- PtSi/AlN (000-1) interface: ML-r²SCAN with HSE06 band edges (remark: this method failed a lab check) barrier height Φ_Bn 2.3 eV
- Nb2O5 (110)–RuAl (110) interface: ML-r²SCAN+rVV10 (remark: this method failed a lab check) work of separation (WoS) 1.3 J m⁻²
- Ti3C2N (space group P-3m1, #164): ML-DFT (r2SCAN) predicted band gap E_g 0.0 eV
- Sc2TaC3 (space group P-3m1): ML-DFT (r2SCAN) bulk resistivity at room temperature 16 μΩ-cm
- InGaO3 (0001) [P6_3/mmc]/Cu2ZnGeS4 (001) [I-42m]: ML-r²SCAN+rVV10 (remark: this method failed a lab check) work of interfacial separation 0.5 J m⁻²
- SiP2O7 (space group P63/m), Ga on Si's site: ML-r²SCAN with HSE06 band edges (remark: further charges may be stable) (0/−) thermodynamic transition level above the valence band edge 1.8 eV
- CaGe4O9 (space group C2, #5): ML-GW (G0W0 from r²SCAN) predicted band gap E_g 6.1 eV
- NaIrBa5 (space group P4/mmm, #123), (101) facet: ML-DFT (r2SCAN) E_vac − E_F 2.3 eV
- Zr7Cs4 (space group C2/m, #12): ML-DFT-PBEsol bulk resistivity at room temperature 119 μΩ-cm
- HfSiO4 (101) [I4_1/amd] on La2TiO5 (001) [Pnma]: ML-r²SCAN+rVV10 with HSE06 band edges valence-band edge of HfSiO4 above that of La2TiO5 -0.2 eV
- Sr2Sn (space group Fm-3m, #225), point defect Sn_Sr, in the growth that favours it most: ML-r²SCAN+rVV10 with HSE06 band edges (remark: further charges may be stable) defect formation energy at mid-gap 1.8 eV
- Ta4V8Ga3RuB16 (space group Pmmm, #47): ML-DFT (r2SCAN) predicted band gap E_g 0.0 eV
- CdSiAs2 (101) [I-42d]/Na2S (110) [Fm-3m]: ML-r²SCAN+rVV10 (remark: this method failed a lab check) work of interfacial separation 0.5 J m⁻²
- GaTh3N5 (space group Pc, #7): ML-DFT (r2SCAN) predicted band gap E_g 2.3 eV
- Co3Pd (space group Pm-3n, #223), Co and Pd on each other's sites, charge: 0: ML-DFT (r2SCAN) energy required to interchange two atoms on nearby lattice sites 0.1 eV
- K6SrLi6Zn3F20 (space group Pnma): ML-DFT (r2SCAN) hole effective mass 7 m_e